Neural-network predictions (not simulated directly).

| Formula | Space group | System | Functional | Remark | Result |
|---|---|---|---|---|---|
| non-crystalline Si$_{0.88}$Mg$_{0.12}$O$_{1.88}$ | - | - | ML-DFT-r2SCAN | a learned potential made the glass | formation energy -2.9 eV/atom |
| film of ZrRu$_{2}$ on silicon(100), with S segregation | - | - | ML-r²SCAN with HSE06 band edges | this method failed a lab check | electron barrier 0.4 eV |
| La$_{2}$TiN$_{3}$ | Immm, No. 71 | - | ML-DFT-r2SCAN | without LO-TO splitting | highest zone-center phonon 614 cm-1 |
| YZr$_{3}$N$_{4}$ | Pm-3m, No. 221 | - | ML-r²SCAN, quasi-harmonic to first order | - | mean linear thermal expansion at 300 K by r2SCAN 7 10⁻⁶/K |
| Y$_{2}$Ga$_{6}$IrAu$_{8}$ | P4/mmm, No. 123 | - | ML-DFT-r2SCAN | - | plasma frequency 4.9 eV |
| FeNi2AuN | P4/mmm | neutral N vacancy, N-rich | ML-DFT-r2SCAN | - | formation energy 0.9 eV |
| copper(111)/β-YF3-type yttrium fluoride (001) interface | - | - | ML-r²SCAN+rVV10 with HSE06 band edges | - | electron barrier 4.5 eV |
| non-crystalline Hf$_{0.41}$Ta$_{0.31}$Al$_{0.21}$La$_{0.07}$O$_{2.02}$ | - | - | ML-r²SCAN+rVV10 | a learned potential made the glass | Young's modulus 123 GPa |
| non-crystalline Bi$_{0.5}$Ti$_{0.25}$Nb$_{0.25}$O$_{1.88}$ | - | - | ML-DFT-r2SCAN | a learned potential made the glass | static dielectric constant 30 |
| SrLiLa3Al6Ga6 | Im-3m | - | ML-DFT-r2SCAN | - | shear modulus 44 GPa |
| Hf$_{5}$Se$_{8}$ | R-3m, No. 166 | - | ML-DFT-r2SCAN | - | formation energy -1.5 eV/atom |
| ErRb2O3 | No. 2 | - | ML-DFT-r2SCAN | - | bulk modulus 44 GPa |
| HgTiNi$_{2}$Bi$_{2}$ (001) | I-42d, No. 122 | from the bulk band edges | ML-DFT-r2SCAN | - | ionization potential 4.2 eV |
| non-crystalline Al$_{0.63}$Si$_{0.26}$Nb$_{0.11}$O$_{1.74}$ | - | - | ML-DFT-r2SCAN | a learned potential made the glass | static dielectric constant 8 |
| BeAs$_{2}$ | P2$_{1}$/c, No. 14 | migration of the Be vacancy, path: the easiest | ML-HSE06 on a learned potential's paths | - | migration barrier 1.9 eV |
| Ag$_{8}$Ca$_{16}$Ga$_{7}$ScTe$_{32}$ (103) | I-42m, No. 121 | - | ML-DFT-r2SCAN | - | surface energy 0.4 J/m2 |
| RbNbO$_{3}$ | P6$_{3}$mc, No. 186 | - | ML-DFT-r2SCAN | - | estimated band gap 3.2 eV |
| non-crystalline silicon titanium oxynitride (Ti/(Si+Ti) = 0.41, N/(N+O) = 0.24) | - | - | ML-DFT-HSE06 | a learned potential made the glass | estimated gap with tail states 3.1 eV |
| Li$_{2}$W$_{2}$O$_{7}$ | Pmn2$_{1}$, No. 31 | - | ML-DFT-r2SCAN | - | bulk modulus 81 GPa |
| amorphous SiO2/HfO2 with an oxide layer of 75% Ba and 25% Ho | - | - | ML-DFT-r2SCAN | a learned potential made the glass; this method failed a lab check; the HfO2 is largely crystalline | threshold shift -1.15 V |
| Sc$_{2}$TiNb$_{2}$In (001) | P4/mmm, No. 123 | - | ML-DFT-r2SCAN | - | work function 3.8 eV |
| Ca2TiSnSi2O10 | P-1 | Er on Ca's site | ML-r²SCAN with HSE06 band edges | further charges may be stable; 4f levels left out | transition level above valence band (+1/0) 3.9 eV |
| non-crystalline Si$_{0.54}$La$_{0.38}$Ge$_{0.08}$O$_{1.81}$ | - | - | ML-r²SCAN+rVV10 | a learned potential made the glass | formation energy -3.2 eV/atom |
| monolayer α-In2Se3 (tetrahedral In down) on IrO2(110) | - | - | ML-r²SCAN+rVV10 with HSE06 band edges | this method failed a lab check | electron barrier 0.7 eV |